Rh₇Sn₄B₃ (10-10) (space group P6₃/m) by ML-DFT-r2SCAN -> NH₃ adsorption energy (r2SCAN) -0.87 eV
La₃PtIn₃Ge₂ (20-21) (space group P-62m) by an ML model of the study of adsorption in HSE06+D4 (starting from r²SCAN's structures) -> ΔE_ads of O (HSE06-D4) -1.96 eV
HfZnP (010) (space group C2/c) by ML-RPBE -> hydrogen adsorption energy calculated with the RPBE functional -0.23 eV
MgZrPdAu (space group F-43m), (111) surface by ML-DFT-r2SCAN -> OH adsorption energy (r2SCAN) -1.91 eV
Ca₄Cu₂O (112) (space group I4/mmm) by ML-DFT-r2SCAN -> NH₃ adsorption energy (r2SCAN) -0.85 eV
RaNiC₂ (112) (space group P4₁22) by ML-RPBE -> RPBE adsorption energy of OH -1.15 eV
Mg2Rh4Pt2B (space group I4/mmm), (001) surface by an ML model of the study of adsorption in HSE06 (starting from r²SCAN's structures) -> HSE06 ΔE_ads(O) 0.45 eV
YTcN₂ (103) (space group Pnma) by an ML model of the study of adsorption in HSE06+D4 (starting from r²SCAN's structures) -> ΔE_ads of H (HSE06-D4) -1.36 eV
Y₅Sc₄Pd₄ (121) (space group I4/m) by an ML model of the study of adsorption in HSE06 (starting from r²SCAN's structures) -> HSE06 ΔE_ads(H) -1.18 eV
SnTb2Te4 (space group P2/m), (001) surface by an ML model of the study of adsorption in HSE06+D4 (starting from r²SCAN+rVV10's structures) -> ΔE_ads of O (HSE06-D4) 0.94 eV
InZr₂S₄ (001) (space group P2/m) by ML-DFT-r2SCAN -> ΔE_H* (r2SCAN) 1.06 eV
ZnSiNi (102) (space group Amm2) by ML-RPBE -> RPBE adsorption energy of OH -0.67 eV
Ir₅Au₁₂ (12-32) (space group R-3m) by ML-RPBE -> hydrogen adsorption energy calculated with the RPBE functional -0.28 eV
PtLi₂ (103) (space group I4/mmm) by ML-DFT-r2SCAN -> CO adsorption energy (r2SCAN) -1.82 eV
YMo₃B₇ (001) (space group Pnma) by ML-RPBE -> RPBE adsorption energy of CH₃ 0.06 eV
AlGaAs2 (space group P-4m2), (112) surface by an ML model of the study of adsorption in HSE06+D4 (starting from r²SCAN's structures) -> ΔE_ads of S (HSE06-D4) -0.27 eV
La₂Sb₂Na (011) (space group Immm) by ML-RPBE -> oxygen adsorption energy calculated with the RPBE functional -1.98 eV
Y₃Sc₂Ge₃ (10-12) (space group P6₃/mcm) by an ML model of the study of adsorption in HSE06+D4 (starting from r²SCAN's structures) -> ΔE_ads of N (HSE06-D4) -2.64 eV
SrAg₃Ga₃ (103) (space group P2₁/m) by ML-BEEF-vdW, on RPBE's structures -> CO adsorption energy (BEEF-vdW) -0.40 eV
LaCoAl₃ (101) (space group Pnma) by an ML model of the study of adsorption in HSE06 (starting from r²SCAN's structures) -> HSE06 ΔE_ads(S) -2.70 eV
titanium difluoride (011) (space group Immm) by an ML model of the study of adsorption in HSE06 (starting from r²SCAN's structures) -> HSE06 ΔE_ads(O) -1.30 eV
Y₂Rh₆BC (331) (space group Fm-3m) by ML-DFT-r2SCAN -> ΔE_O* (r2SCAN) -1.37 eV
Hf4N5 (space group C2/m), (201) surface by an ML model of the study of adsorption in HSE06+D4 (starting from r²SCAN's structures) -> ΔE_ads of O (HSE06-D4) -0.92 eV
Mn5Si3 (space group I4/mcm), (100) surface by ML-RPBE -> carbon adsorption energy calculated with the RPBE functional 2.16 eV
Li₃Ni₅ (21-1) (space group P2/m) by ML-RPBE -> RPBE adsorption energy of OH -1.10 eV
GaBi₂ (100) (space group P2₁/c) by an ML model of the study of adsorption in HSE06+D4 (starting from r²SCAN's structures) -> ΔE_ads of H (HSE06-D4) 0.55 eV
Zr₅Sc₅Si₈ (111) (space group C2/m) by ML-DFT-r2SCAN -> ΔE_H* (r2SCAN) -1.08 eV
WRhSi (space group Fdd2), (010) surface by an ML model of the study of adsorption in HSE06 (starting from r²SCAN's structures) -> HSE06 ΔE_ads(N) -1.30 eV
Na4Cu6O5 (space group P31c), (10-10) surface by an ML model of the study of adsorption in HSE06+D4 (starting from r²SCAN's structures) -> energy of adsorption of H₂O from the D4-corrected HSE06 hybrid functional -0.99 eV
ZrPdAl (001) (space group Pnma) by ML-RPBE -> hydrogen adsorption energy calculated with the RPBE functional -0.60 eV
Ta3VC2 (space group P63/mmc), (10-10) surface by ML-RPBE -> hydrogen adsorption energy calculated with the RPBE functional -0.98 eV
UIrAg (11-21) (space group P-62m) by ML-RPBE -> sulfur adsorption energy calculated with the RPBE functional -2.17 eV